| Formula | Space group | Case | Functional | Remark | Result |
|---|---|---|---|---|---|
| 1L-SnS₂ in contact with Pb(110) | - | - | ML-r2SCAN+rVV10 | - | work of separation without relaxation 0.5 J m⁻² |
| Pd(001) on top of X2 oxyorthosilicate-type Y₂SiO₅(1̄11) | - | - | ML-r2SCAN+rVV10 with HSE06 band edges | - | Schottky barrier to the conduction band 3.6 eV |
| omega-hafnium | - | single sulfur impurity atom | ML-r²SCAN | - | ΔH_sol (elemental solute reference) -0.6 eV |
| Zn₂Ir₅CuB₂(100) surface | P4/mbm | - | ML-RPBE | - | sulfur adsorption energy calculated with the RPBE functional -1.9 eV |
| CaB₃PH₉ | Cmcm | - | ML-r²SCAN | - | m_h* 2.1 m0 |
| amorphous Si67B25Al8 oxide | - | - | ML-r²SCAN | a learned potential made the glass | dielectric constant κ (static) 3.8 |
| Sc₁₂Zn₃Ni₂Ag₃Pd₄ | R3̄m | - | ML-r²SCAN | - | Drude plasma frequency 4.1 eV |
| 1L-SnS₂ in contact with TaSe₂ | - | - | ML-r2SCAN+rVV10 with HSE06 band edges | this method failed a lab check | Schottky barrier to the conduction band 0.7 eV |
| BaScN₃ | Cmcm | - | ML-r²SCAN | - | predicted E_g 0.0 eV |
| BaNd₂O₄ | Fd3̄m | V_Ba defect, in the growth limit that most favours this defect | ML-r2SCAN with HSE06 band edges | further charges may be stable | defect formation energy at mid-gap 1.9 eV |
| ErMg(100) [Pm3̄m]/SnS(100) [Pnma] | - | - | ML-r2SCAN+rVV10 | this method failed a lab check | work of separation 2.8 J m⁻² |
| non-crystalline silicon titanium oxynitride (Ti/(Si+Ti) = 0.46, N/(N+O) = 0.42) | - | - | ML-r2SCAN with HSE06's shift | a learned potential made the glass; this method failed a lab check | predicted band gap energy by the Tauc method 3.4 eV |
| non-crystalline Si₀.₅₂B₀.₃₄Sr₀.₁₄O₁.₆₉ | - | - | ML-r2SCAN+rVV10 | a learned potential made the glass | elastic modulus (E) 50 GPa |
| Ba₃Lu₂O₅F₂ | I4/mmm | - | ML-r²SCAN | - | effective mass of electrons 0.6 m0 |
| BaLaAu2Sb2 | P63/mmc | (0001) surface | ML-r²SCAN | - | surface energy per unit area 0.8 J m⁻² |
| Ti₈WC₆Sb₂ | P4̄b2 | - | ML-r²SCAN | - | modulus of rigidity 103 GPa |